Values estimated by a neural network:

monoclinic barium strontium aluminum arsenide (Ba2SrAl2As4) [C2/m, monoclinic]; ML-r²SCAN+rVV10; elastic modulus c12: 24 GPa
tetragonal HfRePt6 intermetallic [P4/mmm, tetragonal]; ML-r²SCAN; elastic modulus c12: 210 GPa
monoclinic BiMoO4Br [Pc, monoclinic]; ML-r²SCAN+U; elastic modulus c12: 26 GPa
La4As3Se [I4/mmm]; ML-r²SCAN; elastic modulus c12: 22 GPa
monoclinic strontium hexahydroxocuprate(II) (Sr2Cu(OH)6) [P2_1/c, monoclinic]; ML-r²SCAN; elastic modulus c12: 40 GPa
hexagonal V2TeS [P6_3/mmc, hexagonal]; ML-r²SCAN; elastic modulus c12: 41 GPa
Y8Ti4GaAg3N4 [P4/mmm]; ML-r²SCAN; elastic modulus c12: 58 GPa
La4CdSi3 [Aea2]; ML-r²SCAN; elastic modulus c12: 46 GPa
cubic lanthanum silver bismuth sulfide (La4AgBiS8) [Pn-3m, cubic]; ML-r²SCAN+rVV10; elastic modulus c12: 49 GPa
trigonal scandium oxide (Sc3O4) [P-3m1, trigonal]; ML-r²SCAN; elastic modulus c12: 143 GPa
HoSc2Al10Ga10 [I4mm]; ML-r²SCAN; elastic modulus c12: 60 GPa
SiCa2Ni9 [R-3m]; ML-r²SCAN; elastic modulus c12: 103 GPa
hexagonal SrPd2Co9 intermetallic [P6/mmm, hexagonal]; ML-r²SCAN; elastic modulus c12: 119 GPa
tetragonal calcium aluminum selenide (CaAl2Se4) [I422, tetragonal]; ML-r²SCAN+rVV10; elastic modulus c12: 23 GPa
orthorhombic Ti2ZnSn3Pd3Rh3 [Cccm, orthorhombic]; ML-r²SCAN; elastic modulus c12: 132 GPa
orthorhombic potassium copper tungsten sulfide (KCu2WS4) [Ama2, orthorhombic]; ML-r²SCAN; elastic modulus c12: 13 GPa
hexagonal tantalum aluminum oxide (Ta5Al16O11) [P6/mmm, hexagonal]; ML-r²SCAN; elastic modulus c12: 102 GPa
PtSnS4 [P2/m]; ML-r²SCAN+rVV10; elastic modulus c12: 41 GPa
trigonal silver cadmium chromium fluoride (AgCdCrF6) [P-31c, trigonal]; ML-r²SCAN+U; elastic modulus c12: 66 GPa
monoclinic Sc8Mn12N9O4 [Cm, monoclinic]; ML-r²SCAN; elastic modulus c12: 68 GPa
orthorhombic Sr3Sc2Zn3 intermetallic [Immm, orthorhombic]; ML-r²SCAN; elastic modulus c12: 23 GPa
tetragonal Ag2SiRh2 [I-42d, tetragonal]; ML-r²SCAN; elastic modulus c12: 120 GPa
orthorhombic scandium iron cobalt nitride (ScFe2CoN4) [Fmmm, orthorhombic]; ML-r²SCAN; elastic modulus c12: 121 GPa
triclinic La22H34N2Ni2O20 [P-1, triclinic]; ML-r²SCAN+rVV10; elastic modulus c12: 53 GPa
tetragonal RuSn4 intermetallic [I4/mmm, tetragonal]; ML-r²SCAN; elastic modulus c12: 59 GPa
cubic ThTl intermetallic [Fm-3m, cubic]; ML-r²SCAN; elastic modulus c12: 51 GPa
tetragonal BaSrZn6Ni2Ag2 [P4mm, tetragonal]; ML-r²SCAN; elastic modulus c12: 41 GPa
orthorhombic Zr3NiPt2ZnAl2 [Amm2, orthorhombic]; ML-r²SCAN; elastic modulus c12: 136 GPa
orthorhombic Zn8ScIn8Al7O32 [Fmm2, orthorhombic]; ML-r²SCAN; elastic modulus c12: 121 GPa
Zr3CoIr2Ga3 [P-62m]; ML-r²SCAN; elastic modulus c12: 118 GPa
orthorhombic Al7Zn3GaAg intermetallic [Pmmm, orthorhombic]; ML-r²SCAN; elastic modulus c12: 63 GPa
NdNi2S2 [I4/mmm]; ML-r²SCAN; elastic modulus c12: 67 GPa